{"compound": "Ba₄Fe₃BiO₁₂", "space_group": "Im3̄m", "method": "ML-r2SCAN+U", "interband ε2 (0.75 eV)": 9}